Ga2ZnGeAs2S2 [Fmm2]
functional: ML-HSE06 hybrid DFT
estimated band gap: 1.20 eV

triclinic La3 Mo4 Nd1 O18 [#1], (11̄0) surface plane, from the bulk band edges
functional: ML-r2SCAN meta-GGA
remark: 4f levels left out
ionization energy: 7.40 eV

triclinic C1 Co1 Li3 O7 P1 [#2]
functional: ML-r²SCAN+U and HSE06
electronic permittivity: 2.60

Nb₃Pb in contact with ZnO(0001̄)
functional: ML-r²SCAN with HSE06 band edges
remark: this method failed a lab check
electron barrier: 0.30 eV

In(101) bonded to rutile-structured MgF₂(110)
functional: ML-r²SCAN+rVV10 with HSE06 band edges
electron barrier: 2.33 eV

monoclinic Fe3 Li2 O14 P4 [#14]
functional: ML-r²SCAN+U and HSE06
static dielectric constant: 7.1

tetragonal Cu2 Mn1 O5 V1 [#115]
functional: ML-r²SCAN+U and HSE06
static dielectric constant: 13.2

trigonal B8 Cr1 Ga3 Ti2 [#164]
functional: ML-r2SCAN meta-GGA
plasma frequency: 3.24 eV

monoclinic lithium aluminum diselenide [#8]
functional: ML-r2SCAN meta-GGA
mean linear thermal expansion at 300 K: 9.9 ppm/K

trigonal MgCl₂(0001) grown on orthorhombic SiS₂(100)
functional: ML-r²SCAN+rVV10 with HSE06 band edges
valence offset (film less substrate): -2.13 eV

monoclinic La1 Li1 O4 [#15]
functional: ML-r2SCAN meta-GGA
mean electron effective mass: 1.48 m_e

tetragonal Ag2 In2 Te4 Ti1 [#132]
functional: ML-HSE06 hybrid DFT
electronic permittivity: 12.3